Estimated by a model fitted to DFT

According to surrogate r2SCAN+rVV10, cubic Ni3Si(110)/cubic CuAu3(111) has a work of separation per unit area of 3.37 J/m2.
At the surrogate r2SCAN+rVV10 level, P63mc PbI2(0001) on Fm-3m K2Se(111) shows a work of separation per unit area of 0.16 J/m2.
According to surrogate r2SCAN+rVV10, Ta(110) on O-ended PtCoO2(01−11) (delafossite structure) (remark: this method has passed no lab check, and failed one on pairs that react) has an interface separation energy of 4.49 J/m2.
According to surrogate r2SCAN+rVV10, Pm-3m NiAl(110) on R-3 CaSnO3(10-14) (remark: this method failed a lab check: work of separation) has a work of separation per unit area of 1.92 J/m2.